Within ML-r2SCAN+rVV10, RbP15 [P-1] is found to have a mean electron mass of 1.20 electron masses. Within ML-r²SCAN, NpBa3O6 [R-3] (calculated at 300 K) is found to have an isotopically pure lattice thermal conductivity of 3.5 W/(m K). amorphous As65Al35 oxide was studied in ML-HSE (remark: a learned potential made the glass), where its predicted gap with tail states equals 4.70 eV. CdO2 [Pa-3] was studied in ML-r²SCAN, where its mean lattice thermal conductivity with one isotope of each element at 300 K by the Boltzmann equation in r2SCAN equals 10.0 W/(m K). an a-Sr0.8Nb0.2O1.8N0.2/Si3Ge stack was studied in ML-r2SCAN with hybrid band edges (remark: a learned potential made the glass; this method failed a lab check), where its electron barrier equals 1.33 eV. a RuHf2Ge2(0 1 5) slab [Imm2] was studied in an ML model of the study of adsorption in HSE06+D4 (starting from r2SCAN's structures), where its adsorption energy of H2O by HSE06+D4 equals -1.26 eV. Within ML-r²SCAN, a Fe2SrGe2(1 1 2) slab [I4/mmm] is found to have a work function of 3.80 eV. A P_S center in Ge3Ir2S3 [R-3] (under the most favorable growth conditions for the defect) was studied in ML-r2SCAN with HSE06 band edges (remark: further charges may be stable), where its formation energy with Fermi level in mid gap equals -0.22 eV. Within ML-r2SCAN+rVV10 with HSE06 band edges, Cr(110) on MgCO3(10−14) (calcite structure) is found to have an electron barrier of 2.33 eV. Within ML-r²SCAN, amorphous Ta2O5–GeO2–SrO (30.7 mol% Ta2O5, 40.5 mol% GeO2, 28.8 mol% SrO) (remark: a learned potential made the glass) is found to have a static dielectric constant of 13.1. Within ML-r2SCAN+rVV10, MoSe2 (0001) with a ScAl3 (100) overlayer (remark: this method failed a lab check) is found to have a work of separation of 0.70 J/m². Zr3Sc3Fe4 [Amm2] was studied in ML-r²SCAN, where its energy of formation equals 0.01 eV per atom. Ni2TiSi2O8 [P-1] was studied in ML-r2SCAN+U and HSE06, where its electronic permittivity equals 3.66. amorphous Fe55Co28Si17 (at.%) was studied in ML-r²SCAN (remark: a learned potential made the glass), where its density equals 7.44 g/cm³. Within ML-r²SCAN, Sr3Ge10 [R-3m] is found to have a shear modulus of 34.4 GPa. Within an ML model of a dielectric-dependent hybrid with spin–orbit coupling, the Ba0.5Sr0.5Hf0.25Sn0.75O3/NaNb0.75Sb0.25O3 heterojunction grown on LSAT(001) (remark: this method failed a lab check) is found to have an electron barrier from the first layer into the second of -1.47 eV. Within ML-r2SCAN+rVV10 with HSE06 band edges, the SnO2 (110)/HfSiO4 (101) heterojunction is found to have a valence offset (film less substrate) of -0.68 eV. Within ML-r2SCAN+rVV10 with HSE06 band edges, the BaZrO3 (110)/MgO (100) heterojunction is found to have a valence offset (film less substrate) of -0.73 eV. Within ML-HSE, PbC6As2H18O4 [P2_1/c] is found to have a predicted band gap of 4.89 eV. Within ML-r²SCAN, a KGaC2O6(0 0 1) slab [C2/c] is found to have an ionization potential of 6.40 eV. 1L-BiOCl/TiSe2 was studied in ML-r2SCAN+rVV10 with HSE06 band edges (remark: this method failed a lab check), where its electron barrier equals 0.79 eV. Pt15GaY8 [P4/mbm] was studied in ML-r²SCAN, where its energy of formation equals -1.20 eV per atom. BaTe (100) with a Xe (111) overlayer was studied in ML-r2SCAN+rVV10 (remark: this method failed a lab check), where its work of separation equals 0.16 J/m². Within ML-HSE06 with spin–orbit coupling, the In0.1875Al0.125Ga0.6875As/HgMgSe (Hg fraction 0.5) heterojunction grown on InP(001) (remark: this method failed a lab check) is found to have a hole barrier from the first layer into the second of 0.79 eV. an YZn12 contact on 6H-SiC (0001) was studied in ML-r²SCAN, where its interface energy equals 1.90 J/m². Within ML-r²SCAN, MgIr2Se4 [Fd-3m] is found to have an electronic permittivity of 10.9. amorphous As30Sb27P6Te37 (at.%) was studied in ML-r2SCAN+rVV10 (remark: a learned potential made the glass), where its density equals 5.55 g/cm³. Nb2Bi2Cl3O4F3 [Pmmn] was studied in ML-r²SCAN, where its electronic permittivity by r2SCAN equals 4.51. Within ML-r2SCAN+rVV10 with HSE06 band edges, the cubic GaN (100)/CaO (100) heterojunction is found to have a valence offset (film less substrate) of 1.47 eV. Within ML-r2SCAN+rVV10, monolayer SnSe on PdTe2 is found to have a unrelaxed work of separation of 0.43 J/m². Within ML-r2SCAN+rVV10, BiInO3 (010) with a RhTe (10-10) overlayer (remark: this method failed a lab check) is found to have a work of separation of 0.66 J/m². an AlMnSi2(0 0 1) slab [P2_1/c] was studied in an ML model of the study of adsorption in HSE06 (starting from r2SCAN's structures), where its adsorption energy of O by HSE06 equals -1.20 eV.